Surrogate-model predictions

estimated HSE06 gives a complex of substitutional sodium on the hafnium sublattice and tin on the hafnium site in monoclinic HfO2 (remark: shallow levels aren't counted) a transition level above valence band (+1/0) of 0.59 eV. ML-estimated HSE06 predicts that the 0 state of the S_C–V_C complex in SiC (4H) has a migration barrier of 4.07 eV. ML-predicted HSE06 predicts that a complex of tungsten replacing a zirconium atom and a lithium interstitial in monoclinic ZrO2 (remark: shallow levels aren't counted) has a +3/+2 thermodynamic level (from VBM) of 2.82 eV. ML-HSE06 gives P on N's site next to interstitial C in wurtzite GaN a neutral binding energy of 0.42 eV.